Task: estimate the ML model of a learned potential result for amorphous As34Te66.
Answer: density 5.52 g/cm³

Task: estimate the ML model of a learned potential result for amorphous As93La7 oxynitride with 40% N.
Answer: density 4.25 g/cm³

Q: What does an ML model of a learned potential give for a-Ge0.58Ti0.34Y0.08O0.98N0.653?
A: The density is 4.32 g/cm³.

Task: estimate the ML model of a learned potential result for a-Ge5As37Sb14Te9Se35.
Answer: density 4.76 g/cm³

Q: What does an ML model of a learned potential give for a-Si0.43Mg0.35Ta0.22O0.974N0.524?
A: The density is 4.37 g/cm³.

Q: What does an ML model of a learned potential give for amorphous Si48La47Mg5 oxide?
A: The density is 4.50 g/cm³.

Q: What does an ML model of a learned potential give for a-Si0.68Y0.26Sr0.06O1.294N0.344?
A: The density is 3.39 g/cm³.

Task: estimate the ML model of a learned potential result for a-Si28As2S70.
Answer: density 1.79 g/cm³

Q: What does an ML model of a learned potential give for amorphous 28.8Al2O3·48.5SiO2·22.7La2O3?
A: The density is 3.90 g/cm³.

Task: estimate the ML model of a learned potential result for a-Ge9S91.
Answer: density 2.10 g/cm³

Task: estimate the ML model of a learned potential result for amorphous 50.7SiO2·24.6Al2O3·24.6La2O3.
Answer: density 4.00 g/cm³

Q: What does an ML model of a learned potential give for a-(SiO2)0.84(MgO)0.16?
A: The density is 2.27 g/cm³.